AlN (10-10) covered by CuS2; ML-r2SCAN; interfacial energy 1.47 J/m²
AgMg(110) on TiO2(101) (rutile structure); ML-r²SCAN+rVV10 (remark: this method failed a lab check); reversible work per unit area to separate the interface into two free surfaces 1.37 J/m²